Calculated results with some random noise added

With approximate HSE06, we obtain for a vacancy left by a missing La atom as a nearest neighbour of the V_O defect in A-type La2O3 (remark: v_La–v_O(-5) may not be converged) a binding energy (positive if they attract) (v_La(-3) + v_O(-2) → v_La–v_O(-5)) of -0.59 eV.
Calculations on O substituting for F immediately neighbouring substitutional Y on the Ca site in CaF2 [Fm-3m] with approximate HSE06 yield a binding energy for O_F(0) + Y_Ca(+1) → O_F–Y_Ca(+1) of -0.04 eV.